Machine-learning estimates, not calculations

| formula | functional | work of separation [J/m²] |
|---|---|---|
| hexagonal SrP(10-10) with a tetragonal LaSF(001) overlayer | ML-estimated r²SCAN+rVV10 | 0.93 |
| hexagonal YB2(10-11) with a hexagonal Ti3SiC2(0001) overlayer | ML-estimated r²SCAN+rVV10 | 3.16 |
| rhombohedral GaBO3(10-11) with a cubic BaSe(100) overlayer | ML-estimated r²SCAN+rVV10 | 1.09 |
| monoclinic TaSb2(10-1) with a hexagonal WN(10-10) overlayer | ML-estimated r²SCAN+rVV10 | 0.63 |